Machine-learning estimates, not calculations

Task: estimate the estimated r2SCAN+rVV10 result for Ca(111) bonded to Al₂O₃(0001) (corundum type) (remark: this method failed a lab check: a work of adhesion's change between two substrates).
Answer: work of separation 1.65 J/m²